Compound & Theory & Free energy of grain boundary segregation [eV] \\
\hline
F dissolved in Pt at 400 K & ML-DFT-r2SCAN & -0.70 \\
In dissolved in Ni at 800 K & ML-DFT-r2SCAN & -0.73 \\
Sb dissolved in Pd at 600 K & ML-DFT-r2SCAN & -0.36 \\
Ti dissolved in Pd at 700 K & ML-DFT-r2SCAN & -0.01 \\
Sr dissolved in Cu at 450 K & ML-DFT-r2SCAN & -1.99 \\
Na in Ag at 850 K & ML-DFT-r2SCAN & -0.23 \\
Cl in Ag at 800 K & ML-DFT-r2SCAN & -0.47 \\
Sc dissolved in Al at 450 K & ML-DFT-r2SCAN & -0.39 \\
In in Ag at 900 K & ML-DFT-r2SCAN & -0.11 \\
Ti dissolved in Au at 500 K & ML-DFT-r2SCAN & -0.14 \\
Ni dissolved in Ti at 700 K & ML-DFT-r2SCAN & -0.63 \\
Cd dissolved in Cu at 500 K & ML-DFT-r2SCAN & -0.51 \\